Machine-learning estimates, not calculations

{"formula": "Ti5Al2C3 (0001) [R-3m]/KO (111) [Cmce]", "xc": "ML-estimated r2SCAN+rVV10", "remark": "this method failed a lab check: work of separation", "interfacial work of separation [J/m2]": 0.43}
{"formula": "MoO2 (101) [P4_2/mnm]/TiAl3 (101) [I4/mmm]", "xc": "ML-estimated r2SCAN+rVV10", "interfacial work of separation [J/m2]": 3.41}
{"formula": "P63/mmc BaAgP(0001) on Pmmm KAuO2(001)", "xc": "ML-estimated r2SCAN+rVV10", "interfacial work of separation [J/m2]": 0.13}
{"formula": "Ti8Se3 (001) [C2/m]/Ge (110) [Fd-3m]", "xc": "ML-estimated r2SCAN+rVV10", "remark": "this method failed a lab check: work of separation", "interfacial work of separation [J/m2]": 2.45}
{"formula": "In (101) [I4/mmm]/Sr3P4 (100) [Fdd2]", "xc": "ML-estimated r2SCAN+rVV10", "remark": "this method failed a lab check: work of separation", "interfacial work of separation [J/m2]": 1.12}
{"formula": "VIr3 (110) [Pm-3m]/Nb3B4 (001) [Immm]", "xc": "ML-estimated r2SCAN+rVV10", "interfacial work of separation [J/m2]": 5.08}
{"formula": "Cmc21 K2Se3(010) on P-3m1 Cs2PtC2(10-10)", "xc": "ML-estimated r2SCAN+rVV10", "interfacial work of separation [J/m2]": 0.48}
{"formula": "Ni3Ge (111) [Pm-3m]/TbHg (100) [Pm-3m]", "xc": "ML-estimated r2SCAN+rVV10", "interfacial work of separation [J/m2]": 3.23}